compound & symmetry & system & functional & remark & (0/-1) charge transition level above the VBM [eV] \\
\hline
tetragonal Lu1 O4 Sb1 & No. 141 & Sb$_{i}$ defect & ML-DFT-HSE06 & further charges may be stable & 3.84 \\
tetragonal Ce1 S4 Th1 & No. 123 & Vac$_{S}$ defect & ML-r²SCAN+rVV10 with HSE06 band edges & further charges may be stable & 1.47 \\
orthorhombic Cu1 Mg1 P1 & No. 62 & Vac$_{Cu}$ defect & ML-DFT-HSE06 & further charges may be stable & 0.00 \\
rhombohedral B1 Cs1 Pb2 Se4 & No. 146 & Se$_{Pb}$ defect & ML-r²SCAN+rVV10 with HSE06 band edges & further charges may be stable & 1.02 \\
2H-silver aluminate & - & N$_{O}$ defect & ML-DD-RSH-CAM & further charges may be stable & 1.69 \\
hexagonal scandium oxide & No. 169 & Zn$_{Sc}$ defect & ML-r²SCAN with HSE06 band edges & further charges may be stable & 1.19 \\
SrRa5Bi4 & P-3m1 & Sr vacancy & ML-DFT-HSE06 & further charges may be stable & 0.06 \\
y-yttrium disilicate & - & Al$_{Si}$ defect & ML-r²SCAN with HSE06 band edges & further charges may be stable & 1.37 \\
Tl2GaBS4 & I-4 & Tl vacancy & ML-DD-RSH-CAM & further charges may be stable & 0.18 \\
monoclinic F5 In1 Na1 Rb1 & No. 15 & Ga$_{Na}$ defect & ML-r²SCAN with HSE06 band edges & further charges may be stable & 6.39 \\
hexagonal indium monoselenide & No. 194 & N$_{Se}$ defect & ML-r²SCAN+rVV10 with HSE06 band edges & further charges may be stable & 0.34 \\
monoclinic Ga1 P1 Si1 Sr2 & No. 11 & Al$_{Si}$ defect & ML-r²SCAN+rVV10 with HSE06 band edges & further charges may be stable & 0.18 \\